| Crystal | Functional | Remark | Formation energy [eV/atom] |
|---|---|---|---|
| a-(SiO2)0.649(Sc2O3)0.189(Ta2O5)0.101(Al2O3)0.061 | ML-r2SCAN meta-GGA | a learned potential made the glass | -3.12 |